{"compound": "trigonal Cs2Cu7Sb2(10-10) surface", "space_group": "P321", "method": "ML-DFT (r2SCAN)", "WF [eV]": 2.53}
{"compound": "tetragonal Sr2CaTa6Ni6(102) surface", "space_group": "I4/mmm", "method": "ML-DFT (r2SCAN)", "WF [eV]": 3.42}
{"compound": "hexagonal PCuTi(10-10) surface", "space_group": "P-62m", "method": "ML-DFT (r2SCAN)", "WF [eV]": 4.18}
{"compound": "orthorhombic SrMgPd(001) surface", "space_group": "Pnma", "method": "ML-DFT (r2SCAN)", "WF [eV]": 2.58}
{"compound": "orthorhombic VP2 (vanadium diphosphide)", "space_group": "Pnma", "system": "(011) facet", "method": "ML-DFT (r2SCAN)", "WF [eV]": 5.03}
{"compound": "tetragonal InTe3(110) surface", "space_group": "P4/mmm", "method": "ML-r²SCAN+rVV10", "WF [eV]": 4.73}
{"compound": "Zr2WC3", "space_group": "P-3m1", "system": "(10-10) surface", "method": "ML-DFT (r2SCAN)", "WF [eV]": 3.32}
{"compound": "U5In3C", "space_group": "F-43m", "system": "(110) surface", "method": "ML-DFT (r2SCAN)", "WF [eV]": 3.66}